Estimated by a model fitted to DFT

One F atom in place of a host As atom paired with one Be atom in place of a host Ga atom at nearest-neighbour distance in zinc-blende GaAs was studied in ML-HSE06, where its binding energy for Be_Ga(-1) + F_As(+2) → Be_Ga–F_As(+1) equals 1 eV.